Machine-learning estimates for possibly hypothetical materials (not simulated directly).

Compound	Functional	Remark	Effective work function [eV]
Co₃Be–amorphous SiO₂ interface	ML-r2SCAN meta-GGA	a learned potential made the glass; this method failed a lab check	4.18